Properties predicted by machine learning for possibly hypothetical materials

ML-r2SCAN+rVV10 run on Ba₃Nb₂O₈(0001) (R3̄m)/Ga₂Se₃(010) (Cc) interface (remark: this method failed a lab check) finished: work per unit area to separate the interface into two free surfaces = 0.59 J/m^2
ML-HSE run on rhombohedral MgNiScTaO₆ in R3, No. 146 finished: high-frequency dielectric constant ε_∞ = 4.09
ML-HSE06 + SOC run on CdSe/AlAs₁₋ₓSbₓ (x = 0.8125) interface on a (001) InP substrate (remark: this method failed a lab check) finished: VBM of the first layer relative to the second layer = -1.16 eV
ML-r2SCAN+U run on triclinic TiCrS₂O₇ in P1̄, No. 2, for T = 300 K finished: lattice thermal conductivity without isotope scattering = 2.87 W/(m·K)